## BaCa₂PtAuO₆ (P1̄)
ML-r2SCAN results
bulk modulus B0: 101 GPa

## Sr₂PO₄ (P2₁/c)
ML-r²SCAN+U results
bulk modulus B0: 74 GPa